Surrogate-model predictions

- Pm-3m TbHg(100) on Fm-3m LaH2(110): ML-r²SCAN+rVV10 ideal work of separation 1.84 J m-2
- Pm-3m TbHg(111) on Fm-3m LaSe(100): ML-r²SCAN+rVV10 ideal work of separation 1.43 J m-2
- TiO2(100) [P4_2/mnm] on top of LiO(10-12) [P6_3/mmc]: ML-r²SCAN+rVV10 ideal work of separation 1.82 J m-2
- TiAl(001) [P4/mmm] on top of SrMg2Sb2(0001) [P-3m1]: ML-r²SCAN+rVV10 (remark: this method failed a lab check: work of separation) ideal work of separation 2.03 J m-2